Estimates, from a fitted model

# ML-estimated formation enthalpy [eV per atom]; ML-estimated Debye temperature [K]; ML-estimated melting point [kelvins]; ML-estimated thermal conductivity [W/(m K)]
Pb$_3$Lu$_5$ | -0.62 185 1878 5.9
Pd$_2$MoCr | -0.03 385 1751 33
silicon tetrahydride | 0.03 221 104 6.9
Ti$_4$N | -0.83 512 2044 22
CaB2Cl8 (space group Pbca) | -1.60 200 397 1.2
Ca3TbInAs4 | -1.19 268 1742 1.3
Sc6Ge3WSe14 | -1.24 249 1426 1.2
ReH$_4$AsO$_4$ | -1.00 239 566 2.1